Values estimated by a neural network for possibly hypothetical materials (not simulated directly)

- (110)-oriented KBaBiMnO7 surface (No. 40): ML-r²SCAN ionization potential (IP) 5.35 eV
- film of TiAl3 on AlN (000-1): ML-r2SCAN with HSE06 band edges (remark: this method failed a lab check) n-type Schottky barrier 1.76 eV